amorphous titanium-yttrium-arsenic-selenium (21 at.% Ti, 11 at.% Y, 42 at.% As and 26 at.% Se) by ML-r²SCAN+rVV10 (remark: a learned potential made the glass) → formation energy per atom -0.80 eV/atom
Li3Tl7N8 (space group I-43d) by ML-DFT (r2SCAN) (remark: without LO-TO splitting) → highest phonon wavenumber at q = 0 (without LO–TO splitting) 671 cm-1